Values estimated by a neural network for possibly hypothetical materials (not simulated directly).

When cubic VRh3(110) grown on hexagonal boron nitride (0001) is calculated with ML-r2SCAN+rVV10 (remark: this method failed a lab check), the work per unit area to separate the interface into two free surfaces is 0.80 J m⁻².

We ran ML-r2SCAN+rVV10 on a-Hf29.2Si4.2Sr4.6O43.4N18.6 (remark: a learned potential made the glass) and found that its formation energy relative to the pure elements is -2.98 eV per atom.